Predictions of a model fitted to DFT for materials that may not exist (not simulated directly):

ML-r2SCAN with HSE06 band edges run on cubic La₂O₃ in Ia-3, substitutional fluorine on the oxygen site, in the growth that favours it most (remark: further charges may be stable) finished: formation energy (E_F = E_g/2) = -1.53 eV
ML-r2SCAN with HSE06 band edges run on monoclinic YAlSe₃ in Pm, substitutional arsenic on the selenium site, in the growth that favours it most (remark: further charges may be stable) finished: formation energy (E_F = E_g/2) = 0.91 eV
ML-r2SCAN+rVV10 with HSE06 band edges run on tetragonal Li₂ZnSiS₄ in I-4, substitutional gold on the zinc site, in the growth that favours it most (remark: further charges may be stable) finished: formation energy (E_F = E_g/2) = 0.44 eV
ML-r2SCAN+rVV10 with HSE06 band edges run on orthorhombic HgCa₂SeS₂ in Cmc2₁, vacant mercury site, in the growth that favours it most (remark: further charges may be stable) finished: formation energy (E_F = E_g/2) = 1.59 eV
ML-r2SCAN+rVV10 with HSE06 band edges run on cubic CaSe in Fm-3m, substitutional phosphorus on the selenium site, in the growth that favours it most (remark: further charges may be stable) finished: formation energy (E_F = E_g/2) = 0.65 eV
an ML model of the study of a defect (r2SCAN, against HSE06's band edges) run on monoclinic Zn₃TeS₂ in Cc, substitutional niobium on the tellurium site (remark: further charges may be stable) finished: defect formation energy for a midgap Fermi level, minimized over the allowed atomic chemical potentials = 3.02 eV
ML-r2SCAN with HSE06 band edges run on orthorhombic Li₃PO₄ in Pmn2₁, substitutional vanadium on the lithium site, in the growth that favours it most (remark: further charges may be stable) finished: formation energy (E_F = E_g/2) = 2.28 eV
ML-r2SCAN with HSE06 band edges run on PbTi2O6 in C2/m, Ni on Ti's site, in the growth that favours it most (remark: further charges may be stable) finished: formation energy (E_F = E_g/2) = 1.72 eV
ML-r2SCAN+rVV10 with HSE06 band edges run on monoclinic ordered Na₀.₅Li₀.₅AlTe₀.₂₅Se₁.₅S₀.₂₅ in C2, selenium antisite on the sulfur site, in the growth that favours it most (remark: further charges may be stable) finished: formation energy (E_F = E_g/2) = -0.13 eV
an ML model of the study of a defect (r2SCAN, against HSE06's band edges, with one trapped carrier's self-interaction removed) run on Pb4Zr3TiO12 in I4mm, Ti on Pb's site (remark: further charges may be stable) finished: defect formation energy for a midgap Fermi level, minimized over the allowed atomic chemical potentials = 0.55 eV
ML-r2SCAN with HSE06 band edges run on K4(O2)Cl2 in I4/mmm, O on K's site, in the growth that favours it most (remark: further charges may be stable) finished: formation energy (E_F = E_g/2) = 1.44 eV
ML-r2SCAN+rVV10 with HSE06 band edges run on monoclinic CsOF·3H₂O in P2₁/c, vacant cesium site, in the growth that favours it most (remark: further charges may be stable) finished: formation energy (E_F = E_g/2) = 0.63 eV